{"formula": "trigonal Ba5SrGa2Rh2", "sg": "P-3, #147", "xc": "ML-r²SCAN", "bulk-to-shear modulus ratio": 2.56}
{"formula": "monoclinic Hf7Sc5Al3In7Au14", "sg": "Cm, #8", "xc": "ML-r²SCAN", "bulk-to-shear modulus ratio": 2.34}
{"formula": "C15 LaIr2", "xc": "ML-r²SCAN", "bulk-to-shear modulus ratio": 2.82}
{"formula": "tetragonal Ca2CoSiO6", "sg": "P4/mmm, #123", "xc": "ML-r2SCAN+U", "bulk-to-shear modulus ratio": 1.70}
{"formula": "triclinic Ho2Mg3Sn3Se8S4", "sg": "P1, #1", "xc": "ML-r²SCAN", "bulk-to-shear modulus ratio": 2.05}
{"formula": "orthorhombic MgFeBiO4", "sg": "Cmcm, #63", "xc": "ML-r2SCAN+U", "bulk-to-shear modulus ratio": 2.79}
{"formula": "orthorhombic ZrRe2CP", "sg": "Cmcm, #63", "xc": "ML-r²SCAN", "bulk-to-shear modulus ratio": 2.54}
{"formula": "Sc6Co16Cu7", "sg": "Fm-3m", "xc": "ML-r²SCAN", "bulk-to-shear modulus ratio": 2.52}
{"formula": "monoclinic HfV6Mo2", "sg": "C2/m, #12", "xc": "ML-r²SCAN", "bulk-to-shear modulus ratio": 3.31}
{"formula": "monoclinic TaFeAgBi2Au2O11", "sg": "Cm, #8", "xc": "ML-r²SCAN", "bulk-to-shear modulus ratio": 2.27}
{"formula": "tetragonal EuNiAsF", "sg": "P4/nmm, #129", "xc": "ML-r²SCAN", "bulk-to-shear modulus ratio": 2.06}
{"formula": "orthorhombic Li2La5Ho6Te2Se13", "sg": "Pmn2_1, #31", "xc": "ML-r2SCAN+rVV10", "bulk-to-shear modulus ratio": 1.82}
{"formula": "orthorhombic TeC", "sg": "Pnma, #62", "xc": "ML-r²SCAN", "bulk-to-shear modulus ratio": 1.57}
{"formula": "tetragonal Y2CoAg3Ga4", "sg": "P-4m2, #115", "xc": "ML-r²SCAN", "bulk-to-shear modulus ratio": 2.94}
{"formula": "tetragonal CdGa2Se4", "sg": "I-4, #82", "xc": "ML-r2SCAN+rVV10", "bulk-to-shear modulus ratio": 1.93}
{"formula": "Ca4Ag3Al", "sg": "Pmm2", "xc": "ML-r²SCAN", "bulk-to-shear modulus ratio": 2.53}